Estimates, from a fitted model

# ML-estimated volume per atom [Å³]; ML-estimated heat conductivity [W/(m K)]
SbSeS₃: 25.1, 1.2
Rb₃TeH: 35.7, 0.9
Rb₄CuSb₂Cl₁₂: 29.6, 0.48
Nd₀.₆₉Eu₄.₃₁Ge₄: 27.6, 1.2
Pd₃Tl₂Te₂: 22.3, 9
CsGa₈Ni₇: 15.39, 20
CO₄Si: 13.50, 5.3
Sr₄Nd₂Cu₂O₉: 14.45, 2.8
FeIn₃P₂Se₂: 24.1, 2.7
Sc2Pd: 20.3, 10
NaAg₄C₄BrN₂O₃: 17.13, 0.73
H₅PdC₄S₀.₅Se₀.₅O₃F₃: 12.03, 1.5
Na₃TeO₄F: 13.28, 2.2
SiBeAg2O4: 11.24, 1.8
NbB3P2: 11.17, 52
KPrCO₄: 14.39, 1.7